Surrogate-model predictions

compound	theory	remark	W_sep [J/m2]
hexagonal Be (0001) deposited on orthorhombic FeB (210)	ML-estimated r2SCAN+rVV10	-	3.62
Fm-3m LuS(100) on P6/mmm HfB2(0001)	ML-estimated r2SCAN+rVV10	-	3.44
Fm-3m PrH2(111) on Fm-3m Tl2PtCl6(110)	ML-estimated r2SCAN+rVV10	this method failed a lab check: work of separation	1.59
trigonal Ag2F (01-11) deposited on hexagonal WC (10-10)	ML-estimated r2SCAN+rVV10	-	1.63
cubic CsAu (110) deposited on rhombohedral TlBiS2 (10-14)	ML-estimated r2SCAN+rVV10	-	0.51
Pm-3m LuPd(110) on Pm-3m YbIn(100)	ML-estimated r2SCAN+rVV10	-	2.22
P4/mmm FeNi(001) on R-3m PtTe(0001)	ML-estimated r2SCAN+rVV10	-	1.67
Fm-3m Al(100) on P6/mmm NdGa2(10-12)	ML-estimated r2SCAN+rVV10	-	1.99
P6/mmm HfB2(0001) on Cmcm YSi(111)	ML-estimated r2SCAN+rVV10	-	3.25
NaCl-type HgPo (110) deposited on cubic TaN (100)	ML-estimated r2SCAN+rVV10	-	1.59
delafossite PtCoO2 (01-12) deposited on tetragonal AgLaOS (102)	ML-estimated r2SCAN+rVV10	this method failed a lab check: work of separation	1.18
tetragonal Co2B (211) deposited on tetragonal Nb5Te4 (110)	ML-estimated r2SCAN+rVV10	-	1.89
hexagonal Hf (0001) deposited on Mn5Si3-type Y5Si3 (0001)	ML-estimated r2SCAN+rVV10	-	3.02
LiNbO3 (11−20) (lithium niobate structure) covered by Au (001)	ML-estimated r2SCAN+rVV10	this method failed a lab check: a work of adhesion's change between two substrates	0.67
cubic FeSi (100) deposited on tetragonal Ba2CaWO6 (110)	ML-estimated r2SCAN+rVV10	-	2.16
γ-Ni (111) deposited on cubic InP (111)B	ML-estimated r2SCAN+rVV10	this method failed a lab check: work of separation	2.9